Crystal, Symmetry, System, Theory, Remark, Result
Si₀.₅₇P₀.₂₈B₀.₁₅O₂.₀₆ glass, -, -, ML-r²SCAN+rVV10, a learned potential made the glass, density ρ 2.28 g cm⁻³
Pca21 CoAsS(010) on P-3m1 CaMg2Bi2(0001), -, -, ML-r²SCAN+rVV10 with HSE06 band edges, -, VBO (film relative to the substrate) -1.45 eV
rhombohedral ordered RbBr₀.₅Cl₀.₅, #166, -, ML-r²SCAN+rVV10, -, estimated E_g 4.99 eV
orthorhombic LaLuSc₂O₆, #26, "lanthanum diffusing interstitially, ion charge: -1, path: the easiest", ML-HSE06 on a learned potential's paths, -, E_mig 1.18 eV
"junction between In₀.₂₅Al₀.₀₆₂₅Ga₀.₆₈₇₅As and AlAsP (6.25% P), strained to Ge (001)", -, -, ML-HSE06 with spin–orbit coupling, this method failed a lab check, CBO (second layer relative to the first layer) 0.24 eV
monoclinic Li₃B₄O₆N, #9, -, ML-DFT (r2SCAN), -, clamped-ion permittivity ε_∞ computed with the r2SCAN functional 3.01
monoclinic Cs₃Rb₂PuO₆, #12, -, ML-hybrid DFT (HSE06), -, estimated E_g 3.42 eV
rhombohedral Ca₃CdO₄, #166, -, ML-DFT (r2SCAN), -, clamped-ion permittivity ε_∞ computed with the r2SCAN functional 3.87